Estimated by a model fitted to DFT

molybdenite (MoS2) in P63/mmc, no. 194, complex of Fe at an interstitial site and a W dopant on a Mo site
functional: ML-predicted HSE
binding energy (isolated defects minus complex) for EF at midgap: -0.02 eV